Wherever a method is named below, the value is a machine-learned estimate of what it would give, not a calculation or measurement. Some random noise has been added.

If ML-estimated r2SCAN meta-GGA is used for a single C interstitial at the interface of SiGe(100) with an overlayer of Y2O3 (remark: an idealized interface; a learned potential made the glass), the resulting best-site segregation energy is -2.2 eV.
We report the ML-estimated HSE06 hybrid DFT total vacancy-dopant binding energy for a monovacancy with two Ga and one Mg substituted in its first shell in diamond cubic Si (Fd-3m, #227) (remark: all defects neutral) as 4.9 eV.
The ML-estimated r2SCAN meta-GGA interfacial segregation energy (energy at the preferred interface site, taking the semiconductor interior as zero) for Fe at an interstitial site at the buried interface of TaSn2 (relaxed from COD 1527604)-covered Si(100) (remark: an idealized interface) is about -2.1 eV.
In ML-estimated HSE06 hybrid DFT, the binding energy of the complex (neutral pair from neutral constituents, > 0 is attractive) associated with the cobalt–zirconium complex (Co(W)–Zr(W)) in 2H-WSe2 is about 0.3 eV.
